Surrogate-model predictions

Compound  Space group  Case  Method  Result
Sc2O3  -  Ca on Sc moving with a neighbouring V_Sc in the -4 charge state, bixbyite  estimated HSE06  kinetic barrier to long-range diffusion 2.61 eV
SiC  F-43m  migration of interstitial chromium, 3C, charge 0  surrogate HSE06  kinetic barrier to long-range diffusion 3.25 eV
GaSb  -  Nb_Ga-V_Ga pair, q = +2, zinc-blende  surrogate HSE06  migration barrier 1.88 eV
zinc-blende GaP  -  interstitial vanadium diffusion, net charge 0  surrogate r²SCAN  migration barrier 1.12 eV
polar orthorhombic HfO2  -  +3 state of diffusing P interstitials  ML-r2SCAN  migration energy 1.41 eV
Nb  Im-3m  vacancy-mediated Re diffusion, bcc, on Nb's site, paired with a vacancy of Nb  ML-predicted r2SCAN  migration barrier 1.79 eV
ZrO2  P42/nmc  interstitially diffusing Ti in the +3 charge state, tetragonal  ML-predicted HSE06  energy barrier for diffusion (excluding formation) 2.31 eV
ZnS  -  interstitially diffusing Te, q = 0, zinc-blende  estimated r2SCAN  energy barrier for diffusion (excluding formation) 0.7 eV
zircon, ZrSiO4  -  interstitial Fe atom [+2]  estimated r2SCAN  diffusion barrier 0.54 eV
BN  -  Cd interstitial carrying total charge 0, zinc-blende  ML-estimated r2SCAN  migration enthalpy 1.37 eV
hcp Co  -  vacancy-assisted I on Co sites (with V_Co)  ML-r2SCAN  kinetic barrier to long-range diffusion 0.97 eV
rutile SnO2  -  Pt(i), q = 0  ML-estimated r2SCAN  kinetic barrier to long-range diffusion 0.88 eV
In2O3  Ia-3  Ge_i in charge state +4, bixbyite  ML-estimated r2SCAN  migration barrier 1.49 eV
La2O3  P-3m1  Zr interstitial carrying total charge +4, hexagonal  ML-r2SCAN  migration barrier 1.93 eV
TaC  Fm-3m  I hopping via vacancies, rock-salt, on C's site, paired with a vacancy of C  ML-estimated r2SCAN  rate-limiting migration barrier 5.59 eV
LiTaO3  -  mobile interstitial Mn in the +3 charge state, rhombohedral  surrogate HSE06  migration barrier 2.03 eV
ZrN  -  Li_N–V_N pair, rock-salt  ML-r2SCAN  rate-limiting migration barrier 3.77 eV
zinc-blende AlAs  -  substitutional Cl on the As sublattice diffusing with a As vacancy carrying total charge +3  estimated HSE06  migration barrier 2.42 eV
TiC  Fm-3m  Pd_Ti–V_Ti complex, rock-salt  ML-predicted r2SCAN  activation energy for migration 4.79 eV
MgO  Fm-3m  strontium hopping via vacancies, rock-salt, on Mg's site, paired with a vacancy of Mg, charge -2  ML-estimated r2SCAN  kinetic barrier to long-range diffusion 2.54 eV
zinc-blende CdTe  -  S atom at an interstitial site carrying total charge +2  ML-predicted r2SCAN  activation energy for migration 0.63 eV
WSe2  -  Sb_int^-1, bulk 2H  ML-HSE06  diffusion barrier 1.26 eV
ZnO  -  C on O moving with a neighbouring V_O in charge state -2, wurtzite  surrogate HSE06  migration barrier 2.81 eV
C  Fd-3m  iron hopping via vacancies, diamond-cubic, on C's site, paired with a vacancy of C, charge +1  ML-estimated HSE06  diffusion barrier 7.08 eV